ML-r²SCAN+rVV10 gives germanium-arsenic-tellurium glass (26 at.% Ge, 23 at.% As and 51 at.% Te) (remark: a learned potential made the glass) a density ρ of 5.28 g cm⁻³.

ML-r²SCAN+rVV10 gives La₂₅.₃Al₁₀.₅Zr₆.₃O₄₁.₁N₁₆.₈ glass (remark: a learned potential made the glass) a density ρ of 5.56 g cm⁻³.